| compound | symmetry | method | remark | estimated smallest direct gap including spin–orbit coupling (SOC) [eV] |
|---|---|---|---|---|
| Tl2PtBrI5 | C2/c | ML-r2SCAN+rVV10 | - | 0.85 |
| Cu2MgGeSe4 | I-4 | ML-r²SCAN | - | 0.45 |
| Cs3K3Ce4Tl2Se12 | P-31c | ML-HSE | - | 1.13 |
| TlCeF5 | Immm | ML-r²SCAN | - | 1.77 |
| Rb2ZnI4 | P21/m | ML-r2SCAN+rVV10 | - | 3.40 |
| RbNb3SnF10 | P63/mmc | ML-HSE | - | 2.25 |
| Tl2Ru2Mo3O12 | P213 | ML-HSE | - | 1.98 |
| lanthanum orthotellurate (La2TeO6) | P321 | ML-HSE | - | 5.02 |
| ZrTePbSO9 | P1 | ML-r²SCAN | - | 3.66 |
| Li5NBr2 | Immm | ML-HSE | - | 3.39 |
| NaI2 | I4/mmm | ML-HSE | - | 1.70 |
| Tl2MoZnBr6 | P1 | ML-r2SCAN+rVV10 | - | 1.71 |
| RbGeIO6 | P6322 | ML-HSE | - | 4.75 |
| K2BaSnS4 | I-42m | ML-HSE | - | 3.64 |
| C6H4ClFO2S | P21/c | ML-r2SCAN+rVV10 | - | 3.47 |
| SmIO5 | C2/c | ML-r2SCAN+rVV10 | 4f levels left out | 2.13 |
| Rb2Al2Sb2Se | Pc | ML-HSE | - | 1.79 |
| CdSnS3 | P42/mnm | ML-HSE | - | 1.76 |
| Sr2(AsO4)Br | P21/c | ML-r²SCAN | - | 4.56 |
| C18H24K2O8S2 | P-1 | ML-r2SCAN+rVV10 | - | 4.26 |
| Ac2TeO6 | P21/c | ML-r²SCAN | - | 4.30 |
| Sr3Ce2ThN6 | C2/m | ML-r²SCAN | - | 1.21 |
| NaHoTi2O6 | P21/m | ML-HSE | 4f levels left out | 4.26 |
| SbAsAt4O2 | C2/c | ML-r2SCAN+rVV10 | - | 0.96 |